Predictions of a model fitted to DFT for possibly hypothetical materials.

formula & space group & theory & result \\
\hline
Nb4Ni5Zn & P4/mmm & ML-DFT-r2SCAN & E-modulus 170 GPa \\
Ca6V2ZnGeN3 & P63/mmc & ML-DFT-PBEsol & calculated density 3.30 g/cm³ \\